Estimates, from a fitted model

For each compound: ML-estimated Debye temperature Θ_D [kelvin]; ML-estimated thermal conductivity [W/(m K)]; ML-estimated bulk modulus [GPa]; ML-estimated thermal expansion coefficient [10⁻⁶/K]
Sr2CuTe0.63W0.37O6 400 2.22 131 11
SiAg5As 200 16.7 85 19
lanthanum cadmium germanide (La4CdGe) 180 0.84 44.0 11
hafnium rhenium oxide (Hf4Re2O) 260 5.6 215 7.1
Ce2P12Ru25 370 5.4 227 9
Cd-In-W compound Cd3In18W2 160 13.1 56 20
titanium aluminum arsenide (Ti3AlAs2) 440 5.2 128 11
cerium titanium oxide (Ce2Ti2O7) 480 1.95 161 11
rhodium cobalt germanide (Rh0.8Co0.2Ge) 330 7.4 164 13
Nd-Cu-Sn compound NdCu2Sn 260 20.4 83 17
TiSiCr 570 10.6 155 10
B1.99Ga0.01La3N2.9Ni2 320 15.1 136 11
NaV4Mn3CuH24O24 440 1.73 53 16
As2LiSn2 230 6.4 46.2 18
lutetium cobalt antimonide (LuCo6Sb6) 340 6.8 124 11
HoAs2Si2 340 14.4 81 9
Mg4Ge0.12P5.88Pt7 260 6.4 149 12
DyTlSi4 280 18.0 80 12
lanthanum rhodium phosphide (LaRh4P12) 510 7.4 162 7.8
chromium niobium selenide (CrNbSe3) 240 1.99 62 11
barium chromium sulfide (BaCr2S4) 300 1.80 67 11
LaCu3Nb4O12 480 1.46 160 8
Ca2NiSn3 250 16.3 54 16
Zr-Cr-Al compound ZrCr0.19Al1.81 450 11.0 117 11